Estimates for ideal, clean interfaces

crystal  method  remark  work of separation [J/m²]
Pnma NdRhO3(100) on F-43m GaP(110)  ML-predicted r2SCAN+rVV10  -  1.87
Cu3VS4(110)/Si(110)  ML-predicted r2SCAN+rVV10  -  1.24
TaIr3(110)/Pt2Si(112)  ML-predicted r2SCAN+rVV10  -  4.83
Ibam SiSe2(110) on I-4 ZnIn2Se4(001)  ML-predicted r2SCAN+rVV10  -  0.21
Ta2Si(112)/Sb2Te(0001)  ML-predicted r2SCAN+rVV10  -  2.21
Co2MnSi(111)/Ti3SiC2(0001)  ML-predicted r2SCAN+rVV10  -  4.97
Cmcm BaZnOS(011) on R-3m NaYS2(0001)  ML-predicted r2SCAN+rVV10  -  1.08
cubic CdS(110)/MgO(100)  ML-predicted r2SCAN+rVV10  -  0.43
RbHoSe2(0001)/MnO2(100)  ML-predicted r2SCAN+rVV10  -  0.48
ErSb(100)/Nb3Ge(110)  ML-predicted r2SCAN+rVV10  -  2.31
Pt(111)/NbGa3(101)  ML-predicted r2SCAN+rVV10  -  4.21
P63/mmc C(0001) on F-43m SiC(110)  ML-predicted r2SCAN+rVV10  this method failed a lab check: work of separation  0.4
BaCl2(100)/BaNiO3(11-20)  ML-predicted r2SCAN+rVV10  -  1.05
cubic SrZrO3(110)/InN(11-20)  ML-predicted r2SCAN+rVV10  -  1.51
Fm-3m Au(111) on Fd-3m LaRu2(100)  ML-predicted r2SCAN+rVV10  -  2.77
Pnma ZrPtGe(001) on Fm-3m HfN(100)  ML-predicted r2SCAN+rVV10  -  2.71